Approximate values from a learned model for real and hypothetical materials

ML-r2SCAN run on CuNi2Ga2 (#12) finished: unscreened plasma energy of free electrons = 6.2 eV
ML-r2SCAN+U shifted to the HSE06 gap run on VS2O7 (#181) finished: refractive index at 589 nm = 1.7